Surrogate-model predictions

## Bi4Se3(0001) (R-3m)/RuO2(101) (P42/mnm) interface
estimated r2SCAN+rVV10 results
work of separation: 0.6 J/m²

## MnPt(001) (P4/mmm)/Ag(100) (Fm-3m) interface
estimated r2SCAN+rVV10 results
work of separation: 3.1 J/m²

## Pbam Pb3O4(100) on P-3m1 La2O3(0001)
estimated r2SCAN+rVV10 results
work of separation: 0.9 J/m²

## Ce(111) bonded to C(001) (diamond structure)
estimated r2SCAN+rVV10 results
remark: this method failed its lab check
work of separation: 3.7 J/m²

## LiPd(10-10) (P-6m2)/GeO2(10-11) (P3121) interface
estimated r2SCAN+rVV10 results
remark: this method failed a lab check: work of separation
work of separation: 2.5 J/m²

## RuAl(110) (Pm-3m)/MoSe2(0001) (P63/mmc) interface
estimated r2SCAN+rVV10 results
remark: this method failed a lab check: work of separation
work of separation: 1.2 J/m²

## Pd3Sn(100) (Pm-3m)/CoGa3(001) (P42/mnm) interface
estimated r2SCAN+rVV10 results
work of separation: 4 J/m²

## GaP(110) (F-43m)/GdScO3(100) (Pnma) interface
estimated r2SCAN+rVV10 results
work of separation: 1.5 J/m²

## Sn(100) bonded to GaN(11−20) (wurtzite type)
estimated r2SCAN+rVV10 results
remark: this method failed its lab check
work of separation: 1.1 J/m²

## TaIr3(100) (Pm-3m)/DyNiSb(100) (F-43m) interface
estimated r2SCAN+rVV10 results
remark: this method failed a lab check: work of separation
work of separation: 3.7 J/m²

## Y(0001) bonded to Sc2O3(110) (bixbyite type)
estimated r2SCAN+rVV10 results
remark: this method failed a lab check: a work of adhesion's change between two substrates
work of separation: 1.7 J/m²

## P63/mmc Ti(10-11) on Pnma LaYO3(110)
estimated r2SCAN+rVV10 results
remark: this method failed a lab check: work of separation
work of separation: 2.4 J/m²

## Sr2Ru3O10(10-1) (C2/m)/Sr2TiO4(001) (I4/mmm) interface
estimated r2SCAN+rVV10 results
remark: this method failed a lab check: work of separation
work of separation: 0.9 J/m²

## Pd3S(111) (Cmcm)/NbN(10-10) (P-6m2) interface
estimated r2SCAN+rVV10 results
work of separation: 1.9 J/m²

## Nb2C(100) (Pnma)/YB2(10-11) (P6/mmm) interface
estimated r2SCAN+rVV10 results
work of separation: 3.8 J/m²

## Nb4AlC3(0001) (P63/mmc)/Mo5Si3(101) (I4/mcm) interface
estimated r2SCAN+rVV10 results
work of separation: 4.4 J/m²

## Pm-3m PrB6(111) on Cm ScAl3N4(010) [wurtzite (11-20)]
estimated r2SCAN+rVV10 results
remark: this method failed a lab check: work of separation
work of separation: 1.7 J/m²

## Fe(110) on Ta-ended TaB2(0001) (aluminium diboride structure)
estimated r2SCAN+rVV10 results
remark: this method has passed no lab check, and failed one on pairs that react
work of separation: 5.1 J/m²

## Ca(111) bonded to Ta-terminated TaN(10−12) (tungsten carbide structure)
estimated r2SCAN+rVV10 results
remark: this method has passed no lab check, and failed one on pairs that react
work of separation: 2.1 J/m²

## Mo(110) (Im-3m)/Si(111) (Fd-3m) interface
estimated r2SCAN+rVV10 results
remark: this method failed a lab check: work of separation
work of separation: 3.8 J/m²

## R-3m KNdTe2(10-14) on Ibam Ba2ZnAs2(010)
estimated r2SCAN+rVV10 results
work of separation: 0.6 J/m²

## ZrIr3(110) (Pm-3m)/Pd(100) (Fm-3m) interface
estimated r2SCAN+rVV10 results
work of separation: 4.6 J/m²

## Ir(111) bonded to MoN(10−11) (δ-MoN type)
estimated r2SCAN+rVV10 results
remark: this method has passed no lab check, and failed one on pairs that react
work of separation: 4.1 J/m²

## C2/m NbAs2(20-1) on Fm-3m NbN(100)
estimated r2SCAN+rVV10 results
work of separation: 1.7 J/m²

## F-43m CdS(110) on R-3m KDyS2(10-14)
estimated r2SCAN+rVV10 results
work of separation: 0.7 J/m²

## InBi(102) (P4/nmm)/Os(0001) (P63/mmc) interface
estimated r2SCAN+rVV10 results
work of separation: 2.2 J/m²

## P-6m2 TaN(10-11) on Im-3m W(111)
estimated r2SCAN+rVV10 results
work of separation: 5.3 J/m²

## TiN(001) bonded to Ga2O3(100) (β-gallia structure)
estimated r2SCAN+rVV10 results
remark: this method failed a lab check: a work of adhesion's change between two substrates
work of separation: 0.8 J/m²

## I4/mmm In(101) on P213 RuGe(100)
estimated r2SCAN+rVV10 results
remark: this method failed a lab check: work of separation
work of separation: 2.1 J/m²

## FeP2(001) (Pnnm)/CaSc2O4(100) (Pnma) interface
estimated r2SCAN+rVV10 results
work of separation: 0.9 J/m²

## Pnma Co2Si(100) on R-3c Ni3C(11-23)
estimated r2SCAN+rVV10 results
work of separation: 4.3 J/m²

## YbSi2(10-11) (P6/mmm)/InGaN2(100) (Pmc21) [wurtzite (11-20)] interface
estimated r2SCAN+rVV10 results
remark: this method failed a lab check: work of separation
work of separation: 1.9 J/m²